# ML estimates for possibly hypothetical materials

BaNb₂Ga₂GeO₁₀ (Pmm2, orthorhombic) by ML-r²SCAN+U (remark: without LO-TO splitting) → highest-frequency Γ mode without LO–TO splitting 883 cm⁻¹
Lu₃Sc₂Bi₃O₁₂ (P4₁, tetragonal) by ML-r²SCAN (remark: without LO-TO splitting) → highest-frequency Γ mode without LO–TO splitting 678 cm⁻¹
SrCa₃Ir₃Rh (P4/mnc, tetragonal) by ML-r²SCAN (remark: without LO-TO splitting) → highest-frequency Γ mode without LO–TO splitting 268 cm⁻¹
BaTa₆O₁₆ (Amm2, orthorhombic) by ML-r²SCANh (remark: without LO-TO splitting) → highest-frequency Γ mode without LO–TO splitting 928 cm⁻¹
Be₂SiSe₄ (Pcca, orthorhombic) by ML-r²SCAN+rVV10 (remark: without LO-TO splitting) → highest-frequency Γ mode without LO–TO splitting 586 cm⁻¹
KNaV₂W₂O₁₂ (Pc, monoclinic) by ML-r²SCAN (remark: without LO-TO splitting) → highest-frequency Γ mode without LO–TO splitting 1032 cm⁻¹
Ca₂HfSe₂O₂ (P4₂/mmc, tetragonal) by ML-r²SCANh (remark: without LO-TO splitting) → highest-frequency Γ mode without LO–TO splitting 666 cm⁻¹
Mn3Sb2 (C2/m) by ML-r²SCAN (remark: without LO-TO splitting) → highest-frequency Γ mode without LO–TO splitting 221 cm⁻¹
Sb₂Ge₃O₉ (P6₃/m, hexagonal) by ML-r²SCAN+rVV10 (remark: without LO-TO splitting) → highest-frequency Γ mode without LO–TO splitting 932 cm⁻¹
Y3IrSi2 (Pnma) by ML-r²SCAN (remark: without LO-TO splitting) → highest-frequency Γ mode without LO–TO splitting 319 cm⁻¹
K₂SrOsO₆ (Cm, monoclinic) by ML-r²SCAN (remark: without LO-TO splitting) → highest-frequency Γ mode without LO–TO splitting 844 cm⁻¹
HgBeTe₂ (Pmc2₁, orthorhombic) by ML-r²SCAN+rVV10 (remark: without LO-TO splitting) → highest-frequency Γ mode without LO–TO splitting 469 cm⁻¹
Na3CuAg2GeTe4S (P-1) by ML-r²SCAN (remark: without LO-TO splitting) → highest-frequency Γ mode without LO–TO splitting 328 cm⁻¹
Cs₃TlCe₂S₆ (C2/m, monoclinic) by ML-r²SCAN+rVV10 (remark: without LO-TO splitting) → highest-frequency Γ mode without LO–TO splitting 283 cm⁻¹
Cs₆H₃AuIBr (Cm, monoclinic) by ML-r²SCAN+rVV10 (remark: without LO-TO splitting) → highest-frequency Γ mode without LO–TO splitting 771 cm⁻¹
FeGaRh₂O₆ (R3, rhombohedral) by ML-r²SCAN+U (remark: without LO-TO splitting) → highest-frequency Γ mode without LO–TO splitting 653 cm⁻¹